Estimated by a model fitted to DFT

compound & theory & remark & W_sep [J m⁻²] \\
\hline
YIr₂(111) [Fd3̄m] on a HgIn(011̄2) [R3̄m] substrate & estimated r2SCAN+rVV10 & - & 2.85 \\
P21/m TaSe3(001) on P4132 Nb3Al2C(110) & estimated r2SCAN+rVV10 & - & 1.85 \\
Au(001)/BeO(101̄0) interface & estimated r2SCAN+rVV10 & this method failed a lab check: a work of adhesion's change between two substrates & 0.62 \\
LaSe(100) [Fm3̄m] on a BaS₃(001) [P4̄2₁m] substrate & estimated r2SCAN+rVV10 & this method failed a lab check: work of separation & 1.75 \\
Re(0001) on In2O3(01−12) (corundum structure) & estimated r2SCAN+rVV10 & this method failed a lab check: a work of adhesion's change between two substrates & 2.24 \\
I-42m Ag2BaGeS4(001) on F-43m CdTe(100) & estimated r2SCAN+rVV10 & - & 0.68 \\
Mg(101̄1) [P6₃/mmc] on a Pd(100) [Fm3̄m] substrate & estimated r2SCAN+rVV10 & - & 3.86 \\
Ba₂In₂O₅(100) [Ima2] on a Ba₃In₂O₆(001) [I4/mmm] substrate & estimated r2SCAN+rVV10 & - & 1.28 \\
NiCl₂(0001) [R3̄m] on a TeO₂(110) [P4₁2₁2] substrate & estimated r2SCAN+rVV10 & - & 0.19 \\
Cmcm NiB(010) on P-6m2 TaN(10-10) & estimated r2SCAN+rVV10 & - & 2.42 \\
AlB₂(0001) [P6/mmm] on a NiAs(101̄1) [P6₃/mmc] substrate & estimated r2SCAN+rVV10 & - & 2.74 \\
Ni₃B(001) [Pnma] on a Pt(111) [Fm3̄m] substrate & estimated r2SCAN+rVV10 & - & 4.69 \\
P63/mmc Ta2AlC(0001) on P2/c ScTaO4(010) & estimated r2SCAN+rVV10 & this method failed a lab check: work of separation & 1.91 \\
Ni₂Ge(101) [Pnma] on a Ti(0001) [P6₃/mmc] substrate & estimated r2SCAN+rVV10 & - & 4.47 \\
Na(110)/N-terminated Ti₃AlN(001) interface & estimated r2SCAN+rVV10 & this method has passed no lab check, and failed one on pairs that react & 0.84 \\
CuAl₂(101) [I4/mcm] on a PdCoO₂(011̄5) [R3̄m] substrate & estimated r2SCAN+rVV10 & - & 3.46 \\
LaMg(110) [Pm3̄m] on a TiIr₃(110) [Pm3̄m] substrate & estimated r2SCAN+rVV10 & - & 4.42 \\
I41/amd ScPO4(100) on Immm Sr2PdO3(101) & estimated r2SCAN+rVV10 & - & 0.71 \\
Fm-3m NaBr(110) on F-43m ZrCoBi(110) & estimated r2SCAN+rVV10 & - & 0.97 \\
R3m BaTiO3(11-20) on Pm-3m KMgF3(110) & estimated r2SCAN+rVV10 & - & 2.24 \\
HoRh(100) [Pm3̄m] on a Mo₂N(001) [I4₁/amd] substrate & estimated r2SCAN+rVV10 & - & 3.62 \\
LaS(100) [Fm3̄m] on a Mo₅Si₃(101) [I4/mcm] substrate & estimated r2SCAN+rVV10 & - & 1.9 \\
Ra(110) [Im3̄m] on a VB(010) [Cmcm] substrate & estimated r2SCAN+rVV10 & - & 1.89 \\
MgAg(100) [Pm3̄m] on a LiCoO₂(101̄4) [R3̄m] substrate & estimated r2SCAN+rVV10 & this method failed a lab check: work of separation & 1.99 \\
Pnma PtSi(011) on P-3m1 La2O3(0001) & estimated r2SCAN+rVV10 & this method failed a lab check: work of separation & 1.72 \\
BaF₂(110) [Fm3̄m] on a NdAlO₃(101̄4) [R3̄c] substrate & estimated r2SCAN+rVV10 & - & 0.92 \\
Ga(010)/TaN-terminated Ta₂N(101̄1) interface & estimated r2SCAN+rVV10 & this method has passed no lab check, and failed one on pairs that react & 2.31 \\
P42/nmc Nb4O5(100) on Pmmn CrSBr(001) & estimated r2SCAN+rVV10 & this method failed a lab check: work of separation & 0.57 \\
Cmcm SrSn(001) on Fm-3m ScS(100) & estimated r2SCAN+rVV10 & - & 0.69 \\
Fm-3m Pd(111) on Im-3m Nb(110) & estimated r2SCAN+rVV10 & - & 5.04 \\
YSi₂(001) [I4₁/amd] on a Pd₃Te₂(110) [Cmcm] substrate & estimated r2SCAN+rVV10 & - & 2.67 \\
DyH₂(111) [Fm3̄m] on a Ba₃As₂O₈(0001) [R3̄m] substrate & estimated r2SCAN+rVV10 & this method failed a lab check: work of separation & 0.41 \\